scheelite-type NbDyO4 was studied in ML-r²SCANh, where its static dielectric constant equals 18.3. Within ML-r²SCAN, Li2Si3MoO6 in P6_3/mmc, hexagonal is found to have a static dielectric constant of 9.6. Within ML-r²SCAN, Co2Sr6AsPO5 in C2/c, monoclinic is found to have a static dielectric constant of 17.4. Within ML-HSE06, TiNa2TeO6 in R3, rhombohedral is found to have a static dielectric constant of 11.1. PtHgTlLi2I9 in P-1, triclinic was studied in ML-r²SCAN+rVV10, where its static dielectric constant equals 12.9. Mo3Zn9H4O20 in P2_1/m, monoclinic was studied in ML-r²SCAN, where its static dielectric constant equals 9.7. LuRbF4 in Pmma, orthorhombic was studied in ML-r²SCAN, where its static dielectric constant equals 7.0. Within ML-r²SCAN+rVV10, ZnBaF4 in Cmc2_1, orthorhombic is found to have a static dielectric constant of 11.4. Within ML-r²SCAN+U and HSE06, MoGeP3O11 in R-3c, rhombohedral is found to have a static dielectric constant of 5.94. PbBi12Sc2O23 in Cc, monoclinic was studied in ML-r²SCAN, where its static dielectric constant equals 43.2. Within ML-r²SCAN, Sn5Ni4Tl6Te9Se6 in Cc, monoclinic is found to have a static dielectric constant of 42.3. Ca2RaF6 in Pm, monoclinic was studied in ML-r²SCAN, where its static dielectric constant equals 10.1. ZrSc2MgO6 in P-1, triclinic was studied in ML-r²SCAN, where its static dielectric constant equals 16.9. TiSrBaC2O10 in P-1, triclinic was studied in ML-r²SCAN and PBEsol+U, where its static dielectric constant equals 12.1. Within ML-r²SCAN, ZrZn2O4 in P4_122, tetragonal is found to have a static dielectric constant of 17.6. Within ML-r²SCAN and r²SCAN+rVV10, Mg3Te2Br2 in I213 is found to have a static dielectric constant of 9.1. Within ML-r²SCAN, SnO in Pca21 is found to have a static dielectric constant of 11.1. Cu2CdSiSeS3 in Cm was studied in ML-r²SCAN, where its static dielectric constant equals 9.8. HfPo3O8 in Ia-3 was studied in ML-HSEsol, where its static dielectric constant equals 41.1. Within ML-r²SCAN+U, with HSE06's ε∞, Ba2MnRbO6 in P-3 is found to have a static dielectric constant of 17.4. CaSiN2 in P2_1/c, monoclinic was studied in ML-r²SCAN, where its static dielectric constant equals 14.6. Within ML-PBE0, Ti2Ra3O7 in I4/mmm, tetragonal is found to have a static dielectric constant of 86. Within ML-r²SCAN, Y3AsO7 in Cmcm, orthorhombic is found to have a static dielectric constant of 24.9. Within ML-r²SCAN and r²SCAN+rVV10, UCd2Ba2Se5 in C2/m, monoclinic is found to have a static dielectric constant of 15.6. Within ML-r²SCAN and r²SCAN+rVV10, Cd8Te6SeS in Pnma, orthorhombic is found to have a static dielectric constant of 10.5. Within ML-r²SCAN and r²SCAN+rVV10, NbAgCs2O4 in C2, monoclinic is found to have a static dielectric constant of 7.5. SrCuMn2O5 in P21/m was studied in ML-r²SCAN, where its static dielectric constant equals 15.1. BiInO3 in Pcca was studied in ML-r²SCAN, where its static dielectric constant equals 27.1. Within ML-r²SCAN, Pb2IBrF2 in P-1, triclinic is found to have a static dielectric constant of 31.5. Within ML-r²SCAN0, Ga2Sc2Y2O9 in Immm, orthorhombic is found to have a static dielectric constant of 13.8. Co2S(PS4) in C2/c was studied in ML-r²SCAN+U and PBEsol+U, where its static dielectric constant equals 15.8. Within ML-r²SCAN, Rh3Ga4In3S15 in P-43m, cubic is found to have a static dielectric constant of 10.9.